Predictions of a model fitted to DFT for known or invented materials (not first-principles results).

ML-r²SCAN+rVV10 gives amorphous SiO2-Y2O3-Al2O3-TiO2 (15.3 mol% Y2O3, 13.5 mol% TiO2 and 7.4 mol% Al2O3, balance SiO2) (remark: a learned potential made the glass) a modulus of elasticity in tension of 87 GPa.